tetragonal Al3ZnY (I4mm) was studied in ML-r²SCAN, where its bulk over shear modulus equals 1.89.
Within ML-r²SCAN, BaIn2Pb (P4/nmm) is found to have a daylight through a 10 nm film of 20.1 %.
monoclinic Cu2CsRb3P2 (Pm) was studied in ML-HSE06, where its estimated band gap with spin-orbit coupling equals 1.64 eV.
triclinic Ag2P6O11 (P1) was studied in ML-r²SCAN, where its largest longitudinal g equals 202 mV m/N.